About these data: all values are estimated by a machine-learned model of the named method and are neither calculated nor measured. Some random noise has been added.

With surrogate HSE06, the binding energy (positive if they attract) (between neutral defects) for the Fe_Sn–Sr_Sn complex in tetragonal tin(II) oxide is 0.4 eV.
Entry for a dopant-vacancy complex of composition InZn2V in diamond-cubic germanium: surrogate HSE06 vacancy-dopant cluster binding energy (amount by which the neutral cluster lies below all its isolated neutral parts) = 3.1 eV.
This section concerns fluorine at an interstitial site at the Ge(111) face beneath a layer of Nb (remark: an idealized interface), whose interfacial segregation energy (energy at the preferred interface site, taking the semiconductor interior as zero) in surrogate r²SCAN is -1.3 eV.
Surrogate HSE06 binding energy E<sub>b</sub> (neutral defects, energy cost of separating the pair) for P on Al's site next to interstitial Ti in theta-Al2O3 (C2/m): 4.03 eV.
The entry for a complex of a Sb-on-B substitution and a Sb-on-N substitution in zinc blende BN records the surrogate HSE06 binding energy (positive if they attract) (between neutral defects) as about -1.83 eV.
Our surrogate HSE06 estimate of the binding energy E_b (energy cost of separating the pair) for neutral defects for As on O's site next to interstitial O in monoclinic ZrO2 (P21/c) is 3.4 eV.
The surrogate r²SCAN data give the energy of segregation (dopant at the optimal interface site minus dopant in the semiconductor) for sodium at an interstitial site at the interface between La and Ge(111) (remark: an idealized interface) as -1.2 eV.
